Estimates, from a fitted model

# ML-estimated modulus of rigidity [GPa]; ML-estimated mean atomic volume [Å³ per atom]; ML-estimated Young's modulus E [GPa]
Li2Eu1.86Ta0.5Nb2.5O10: 67 12.27 170
CsCoCl4: 6.5 29.3 17
Gd2SrCr2O7: 95 12.05 230
Rb0.05Cs0.95: 0.77 109.5 2.0
TeOF4: 12.4 15.29 30
Ti5SiV2 (I4/mcm, #140): 72 15.76 190
AlSnMo: 81 17.56 200
InSiTa: 73 17.79 190
Na2CaGe2O6: 32.1 13.91 80
Er17P31: 57 19.45 140
Zr0.9Hf0.1C0.94 (Fm-3m): 170 13.25 400
Mo5SiGe0.6B1.4: 133 13.19 350
Y4As3: 41.1 24.4 110
Nb2Au5: 61 16.81 170
Pb0.9Sr0.1Se: 26.1 29.0 66
Ti0.95Zr0.05O2 (I41/amd, #141): 67 11.34 180
H6B5S2: 6.2 11.96 16
NdSbO4: 63 13.46 160
Ti3Si0.39Ge0.61C2 (P63/mmc, #194): 133 12.15 320
KInTe2O8: 30.2 14.83 76
La0.98Ca0.02CrO3: 102 11.71 240
V0.62Sn0.38O2: 95 10.60 250
Co3Ga2(GeO4)3: 78 10.42 200
Ga0.98In0.02P: 53 20.4 130
RuSi2 (P6/mmm, #191): 109 13.87 260
Ti7Fe: 44.2 16.51 120
Al0.9Pd0.1 (Im-3m, #229): 43.9 16.28 120
MnNbPt: 89 15.50 240
Ba3Al2Ge3O12: 47.5 14.82 120
cesium tetrafluoridobromate(III): 5.8 20.7 15
Ca2ZnSb2: 24.6 28.0 61
LiFeC4Cl12: 6.0 23.2 15